# Estimates from a network trained on simulations for known or invented materials

Compound	Symmetry	Functional	Result
Ag2Au8Sb	P4/mmm	ML-r2SCAN	plasma frequency 6.3 eV
Mg6Zn36Pd7Au3	Amm2	ML-r2SCAN	K_0 101 GPa